Estimated by a model fitted to DFT

crystal  method  remark  work of separation [J/m²]
Pt2Si(112)/Os(10-11)  ML-r2SCAN+rVV10  -  4.4
I4/mmm In(110) on I-4 Cu2ZnSnS4(001)  ML-r2SCAN+rVV10  this method failed a lab check: work of separation  1.5
Ba2ZnSb2(011)/rhombohedral MoS2(0001)  ML-r2SCAN+rVV10  -  0.4
Imm2 Cu2GeTe3(121) on F-43m ScNiBi(110)  ML-r2SCAN+rVV10  this method failed a lab check: work of separation  1.5
TiN(001) on SrMoO4(112) (scheelite structure)  ML-r2SCAN+rVV10  this method failed a lab check: a work of adhesion's change between two substrates  0.8
FeB(110)/Nb6C5(11-1)  ML-r2SCAN+rVV10  -  3.6
Mn2Au(110)/Nb(110)  ML-r2SCAN+rVV10  -  3.5
P63/mmc Ru(10-11) on I4/mmm NbGa3(101)  ML-r2SCAN+rVV10  -  4.5